Sr<sub>3</sub>Ga<sub>2</sub>MoO<sub>9</sub> in P-3m1 | ML-DFT-r2SCAN | static dielectric constant 37
BaScFeO<sub>4</sub> in Pnma | ML-DFT-HSE06 | static dielectric constant 24
C<sub>13</sub>H<sub>14</sub>ClN<sub>3</sub>O<sub>3</sub>Pt in P-1 | ML-r²SCAN and r²SCAN+rVV10 | static dielectric constant 4.1
Cd<sub>5</sub>W<sub>4</sub>Re<sub>2</sub>S<sub>24</sub> in P-1 | ML-DFT-r2SCAN | static dielectric constant 7
TlInF<sub>4</sub> in Pbcm | ML-r²SCAN and HSE06 | static dielectric constant 15
ordered Zn<sub>0.75</sub>Cd<sub>0.25</sub>Te<sub>2</sub> in R-3 | ML-HSEsol | static dielectric constant 23
RbBa4Sc2B8O18Cl3 in P42nm | ML-DFT-r2SCAN | static dielectric constant 9
zinc tin nitride in Pna2<sub>1</sub> | ML-DFT-r2SCAN | static dielectric constant 13
In<sub>2</sub>CF<sub>2</sub> in R32 | ML-r²SCAN and r²SCAN+rVV10 | static dielectric constant 18
SrNiTaN<sub>3</sub> in Cc | ML-DFT-HSE06 | static dielectric constant 13
CaMn(FeO<sub>3</sub>)<sub>2</sub> in P2<sub>1</sub> | ML-r²SCAN+U, with HSE06's ε∞ | static dielectric constant 22
Ag<sub>2</sub>CuAsS<sub>4</sub> in Pc | ML-r²SCAN and r²SCAN+rVV10 | static dielectric constant 11
BiGaTiS<sub>5</sub> in Pc | ML-r²SCAN and r²SCAN+rVV10 | static dielectric constant 36
PuMoO6 in P4 | ML-r²SCAN+U, with HSE06's ε∞ | static dielectric constant 22
SnH20PtC8N4O9 in Pmmn | ML-r²SCANh | static dielectric constant 4.4
K<sub>2</sub>Rb<sub>2</sub>CuNiF<sub>12</sub> in I4/mmm | ML-r²SCAN and HSE06 | static dielectric constant 6.0
Ag<sub>4</sub>Re<sub>2</sub>OI<sub>10</sub> in I4/mmm | ML-r²SCAN+rVV10 and HSE06 | static dielectric constant 9
Li<sub>12</sub>La<sub>3</sub>As<sub>7</sub> in P4<sub>2</sub>/n | ML-DFT-r2SCAN | static dielectric constant 23
lanthanum aluminum oxide in Pnma | ML-PBE0 | static dielectric constant 24
MgAl<sub>2</sub>SiP<sub>4</sub> in I-4 | ML-DFT-r2SCAN | static dielectric constant 10
Zn<sub>3</sub>CuSe<sub>3</sub>SO<sub>16</sub> in P2/c | ML-DFT-HSE06 | static dielectric constant 8
Cu<sub>2</sub>TeS<sub>4</sub> in I-42m | ML-r²SCAN and r²SCAN+rVV10 | static dielectric constant 13
ScAl(BiO3)2 in I213 | ML-DFT-r2SCAN | static dielectric constant 35
InGa<sub>2</sub>Se<sub>4</sub> in Cc | ML-r²SCANh | static dielectric constant 19
AgInF5 in Immm | ML-DFT-r2SCAN | static dielectric constant 7
K<sub>4</sub>CaZn<sub>3</sub>F<sub>12</sub> in Im-3m | ML-DFT-r2SCAN | static dielectric constant 10
PtSiB<sub>2</sub>As<sub>4</sub>O<sub>13</sub> in P2<sub>1</sub> | ML-DFT-HSE06 | static dielectric constant 4.6
yttrium tantalate in Cccm | ML-DFT-HSE06 | static dielectric constant 19
GdBi2O4Br in P4/mmm | ML-DFT-r2SCAN | static dielectric constant 26
Rb<sub>2</sub>MnV<sub>2</sub>O<sub>6</sub>Br<sub>2</sub> in P2<sub>1</sub> | ML-r²SCAN+U and HSE06 | static dielectric constant 8
iron(III) vanadate-II | ML-r²SCAN, with HSE06's ε∞ | static dielectric constant 15
LuPtSb in F-43m | ML-DFT-r2SCAN | static dielectric constant 20